Machine-learning estimates for known or invented materials:

Formula & Space group & Theory & Remark & Result \\
\hline
Fm-3m NbN(100) on I41/a CaZnF4(001) & - & ML-r2SCAN+rVV10 with HSE06 band edges & this method failed a lab check & n-type Schottky barrier height 1.01 eV \\
Ca1 Eu1 O7 P2 & P-1 & ML-r2SCAN & - & estimated E_gap 1.05 eV \\
TiTa3Ga2C2 & Cm & ML-r2SCAN & - & incompressibility 195 GPa \\
Na1 Sn1 Te2 & R-3m & ML-r2SCAN+rVV10 & - & elastic shear modulus 18.0 GPa \\